Machine-learning estimates, not calculations

Compound	Space group	System	Method	Remark	Result
hexagonal La2O3	-	boron at a lanthanum site next to an extra, interstitial potassium atom	ML-predicted HSE06	shallow levels aren't counted	ε(+3/+2) above the valence band maximum 0.34 eV
monoclinic HfO2	-	Fe_Hf substitution paired with a F atom at an interstitial site	ML-estimated HSE06	shallow levels aren't counted	ε(+1/0) referenced to the valence band edge 0.58 eV
α-quartz SiO2	-	Li_Si-P_Si pair	ML-predicted HSE06	shallow levels aren't counted	transition level above valence band (0/-1) 2.85 eV
cubic Sc2O3	Ia-3	nearest-neighbour configuration of the La-on-Sc substitution and substitutional S on the O site	ML-predicted HSE06	shallow levels aren't counted	ε(+4/+2) − E_V 1.36 eV
alpha-BeO	-	carbon in place of one beryllium atom next to zinc at a beryllium site	ML-HSE06	shallow levels aren't counted	0/-2 level relative to the VBM 7.21 eV
2H-WSe2	P63/mmc	first-neighbour pair formed by Ba substituting for W and Nb occupying one W site	ML-predicted HSE06	shallow levels aren't counted	transition level above valence band (-2/-3) 1.34 eV
In0.5Ga0.5As, with In and Ga in alternate (001) planes (the real alloy is mostly random)	-	As in place of one Ga atom next to Ge substituting for Ga	surrogate HSE06	shallow levels aren't counted	E(+2/+1) − E_VBM 0.32 eV
Si-I	-	complex of silver at a silicon site and bismuth on the silicon site	ML-estimated HSE06	shallow levels aren't counted	ε(+1/0) − E_V 0.33 eV